Neural-network predictions (not calculations).

When Hf4La2O11 (space group No. 15) is calculated with ML-r2SCAN meta-GGA, the stiffness matrix element C12 is 112 GPa.
We ran ML-r²SCAN+U on V15Mn3Sb2Se40 (space group No. 229) and found that its stiffness matrix element C12 is 29 GPa.
We ran ML-r2SCAN meta-GGA on BiAg8Ca3 (space group No. 160) and found that its stiffness matrix element C12 is 52 GPa.
We ran ML-r2SCAN meta-GGA on Sr3Zn5CdAs2S2O4 (space group P-1) and found that its stiffness matrix element C12 is 48 GPa.
We ran ML-r2SCAN meta-GGA on Sc3PtCa2 (space group P4/mmm) and found that its stiffness matrix element C12 is 25 GPa.
When InAlMg2Ba (space group No. 107) is calculated with ML-r2SCAN meta-GGA, the stiffness matrix element C12 is 16 GPa.
We ran ML-r2SCAN meta-GGA on Ti6P3O2Ru (space group No. 12) and found that its stiffness matrix element C12 is 118 GPa.
We ran ML-r2SCAN meta-GGA on Ti4NbPt5 (space group P4/mmm) and found that its stiffness matrix element C12 is 76 GPa.